Machine-learning estimates, not calculations

## α-Al2O3 (R-3c), Zr on Al's site next to interstitial Ni
ML-predicted HSE06 results
Eb for EF at the CBM (isolated defects minus complex): 1.33 eV

## anatase titanium(IV) oxide, In(Ti)–S(O) pair
ML-predicted HSE06 results
Eb for In(Ti) (q = -1) + S(O) (q = +6) -> (In(Ti)-S(O)) (q = +5) (isolated defects minus complex): 0.82 eV

## InGaZnO4 (indium gallium zinc oxide) (P2/m, no. 10), Re(Ga)–Ga(i) pair, long-range-ordered alloy
ML-HSE06 results
Eb for Re(Ga) (q = +2) + Ga(i) (q = +3) -> (Re(Ga)-Ga(i)) (q = +5) (isolated defects minus complex): -1.59 eV

## wurtzite AlN (P63mc), Sr on Al's site next to interstitial Be
estimated HSE06 results
Eb for neutral pair from neutral constituents (isolated defects minus complex): 3.22 eV

## hexagonal lanthanum sesquioxide (P-3m1, no. 164), C(i)–La(i) pair
ML-HSE06 results
Eb for C(i) (q = -2) + La(i) (q = +3) -> (C(i)-La(i)) (q = +1) (isolated defects minus complex): 1.99 eV

## α-quartz silicon(IV) oxide, C(Si)–Na(Si) pair
ML-HSE06 results
Eb for C(Si) (q = 0) + Na(Si) (q = +1) -> (C(Si)-Na(Si)) (q = +1) (isolated defects minus complex): 1.79 eV

## diamond-cubic Ge (Fd-3m), N on Ge's site next to interstitial K
estimated HSE06 results
Eb for neutral pair from neutral constituents (isolated defects minus complex): 1.39 eV

## Si (elemental silicon), Pd(Si)–O(i) pair
ML-HSE06 results
Eb for Pd(Si) (q = -1) + O(i) (q = 0) -> (Pd(Si)-O(i)) (q = -1) (isolated defects minus complex): 0.48 eV

## ceria (ceric oxide) (Fm-3m, no. 225), La(Ce)–Co(i) pair
surrogate HSE06 results
Eb for EF at midgap (isolated defects minus complex): 0.67 eV

## InP (indium monophosphide), Li(In)–Cl(i) pair
surrogate HSE06 results
Eb for Li(In) (q = -2) + Cl(i) (q = +1) -> (Li(In)-Cl(i)) (q = -1) (isolated defects minus complex): 1.5 eV

## monoclinic hafnium(IV) oxide (P21/c, no. 14), Sn(Hf)–H(i) pair
surrogate HSE06 results
Eb for Sn(Hf) (q = 0) + H(i) (q = -1) -> (Sn(Hf)-H(i)) (q = -1) (isolated defects minus complex): 0.41 eV

## monoclinic gallium sesquioxide, Hf(Ga)–Si(Ga) pair
surrogate HSE06 results
Eb for neutral pair from neutral constituents (isolated defects minus complex): -0.28 eV